Estimates for ideal, clean interfaces

TaC(100) (Fm-3m) with a Hf(10-11) (P63/mmc) overlayer was studied in estimated r2SCAN+rVV10, where its W_sep equals 3.8 J m-2. Within estimated r2SCAN+rVV10, Ru7B3(11-20) (P63mc) with an Ir(110) (Fm-3m) overlayer is found to have a W_sep of 5.6 J m-2. Within estimated r2SCAN+rVV10, TmMg(110) (Pm-3m) with a NiSi(001) (Pnma) overlayer is found to have a W_sep of 3.3 J m-2. Within estimated r2SCAN+rVV10, Mg2Si(111) (Fm-3m) with an YSi(010) (Cmcm) overlayer (remark: this method failed a lab check: work of separation) is found to have a W_sep of 1.5 J m-2. BaAu2P4(001) (Fddd) with a Mg2Ge(110) (Fm-3m) overlayer was studied in estimated r2SCAN+rVV10, where its W_sep equals 1.4 J m-2. Within estimated r2SCAN+rVV10, YFeO3(001) (Pnma) with a CaHCl(001) (P4/nmm) overlayer is found to have a W_sep of 0.6 J m-2. CaCd2Sb2(01-11) (P-3m1) with a CoPt(100) (P4/mmm) overlayer was studied in estimated r2SCAN+rVV10 (remark: this method failed a lab check: work of separation), where its W_sep equals 2.4 J m-2. Within estimated r2SCAN+rVV10, RbCl(110) (Fm-3m) with an YScO3(001) (Pnma) overlayer is found to have a W_sep of 0.6 J m-2. Within estimated r2SCAN+rVV10, P4132 Nb3Al2C(110) on P42/nmc HfO2(100) (remark: this method failed a lab check: work of separation) is found to have a W_sep of 2 J m-2. Within estimated r2SCAN+rVV10, P63/mmc Re(10-11) on P63/mmc Ti3Al(0001) is found to have a W_sep of 5.8 J m-2. MgSiAs2(110) (I-42d) with a TaS2(0001) (P63/mmc) overlayer was studied in estimated r2SCAN+rVV10 (remark: this method failed a lab check: work of separation), where its W_sep equals 0.5 J m-2. KPrO2(0001) (R-3m) with a Ba4Ta2O9(0001) (P63/m) overlayer was studied in estimated r2SCAN+rVV10, where its W_sep equals 1 J m-2. Within estimated r2SCAN+rVV10, Zr(0001) on a SiC(10−10) (4H structure) substrate (remark: this method failed its lab check) is found to have a W_sep of 4.2 J m-2. CdO(100) (Fm-3m) with a SrMoO4(001) (I41/a) overlayer was studied in estimated r2SCAN+rVV10, where its W_sep equals 0.6 J m-2. GeSb2Te4(0001) (R-3m) with a K2SiF6(111) (Fm-3m) overlayer was studied in estimated r2SCAN+rVV10, where its W_sep equals 0.2 J m-2. ScNi2(111) (Fd-3m) with a ScRh3(111) (Pm-3m) overlayer was studied in estimated r2SCAN+rVV10, where its W_sep equals 4.3 J m-2.